formula	symmetry	case	functional	remark	result
C6H8NaNO4	C2/c, no. 15	-	ML-r2SCAN+rVV10	-	energy offset between the first and second valence bands 0.00 eV
FeCr2TiF13	Cm, no. 8	300 K	ML-r2SCAN+U	-	percentage contribution of tunneling to thermal conductivity 14
Mn2HfTe4	C2/m	-	ML-r2SCAN	-	bulk modulus −V(∂P/∂V) 45 GPa
Na2Ho3ScSi3O13	P21/c	-	ML-r2SCAN	-	IR intensity summed over all modes 16256 km/mol
iron dioxide	R-3m, no. 166	300 K	ML-r2SCAN+U+rVV10	-	isochoric heat capacity Cv 2.7 MJ/(m³ K)
C6H8Ca2F6N4	P2_1/c, no. 14	-	ML-r2SCAN+rVV10	-	predicted ∂E_g/∂(ln V) 0.7 eV
amorphous N67Nb18Hf10Si5	-	-	ML-r2SCAN	a learned potential made the glass	⟨CN⟩ 6
HfTl2Te3	P2_1/m, no. 11	-	ML-r2SCAN+rVV10	-	modulus of elasticity 39 GPa